Learned estimates of DFT results (not first-principles results)

At the ML-HSE06 level, an O atom occupying a N lattice site in magnesium boron nitride [P4/mmm, tetragonal] (remark: further charges may be stable) shows a trap level Et − Ev (0/+) of 1.20 eV.
According to ML-DD-RSH-CAM with spin-orbit coupling, TlSrHfSbO6 [C2, monoclinic] has an estimated electronic band gap of 4.29 eV.
At the ML-HSE06 level, Pb3SnZn4Te8 [Cm, monoclinic] shows an estimated electronic band gap of 0.91 eV.
At the ML-HSE06+D3 level, CaCdHgSb2 [Pnma, orthorhombic] shows an estimated electronic band gap of 0.29 eV.
At the ML-r2SCAN level, V8AlGe2 [C2/m, monoclinic] shows a formation energy from the elements of -0.25 eV/atom.
At the ML-r2SCAN+rVV10 with HSE06 band edges level, the single-layer BiOBr/HfSiS interface (remark: this method failed a lab check) shows an electron barrier height of -0.07 eV.
According to ML-r2SCAN+rVV10, the P63/mmc BN (0001)/P4/nmm BiOBr (001) interface (remark: this method failed a lab check) has a separation work of 0.27 J/m2.
At the ML-PBEsol level, the lanthanum tungsten nitride (110) surface [C2/c, monoclinic] shows a VBM depth below vacuum of 4.82 eV.
According to ML-r2SCAN, Zr5Ti2SiGe7 [P3, trigonal] has a shear modulus of elasticity of 83 GPa.
At the ML-r2SCAN with HSE06's shift level, amorphous Si77Ni16Ti7 oxide (remark: a learned potential made the glass; this method failed a lab check) shows an estimated optical gap E_opt from Tauc extrapolation of 4.90 eV.
At the ML-r2SCAN level, the Al3Ni3B2 (111) surface [P21, monoclinic] shows a specific surface energy of 1.72 J/m2.
At the ML-r2SCAN+rVV10 level, MgSn2GeS4 [P3121, trigonal] shows a mh* of 0.39 m₀.
At the ML-r2SCAN level, TiZn2/CdS (0001) shows an energy per unit interface area of -0.21 J/m2.
At the ML-r2SCAN level, K2TlNpO6 [I4mm, tetragonal] shows an ε∞ of 4.29.
According to ML-r2SCAN, aluminum arsenate [Cm, monoclinic] has a r2SCAN electronic dielectric constant of 2.70.
At the ML-r2SCAN and r2SCAN+rVV10 level, HoMnPS [Pmn21, orthorhombic] shows a static εr of 16.6.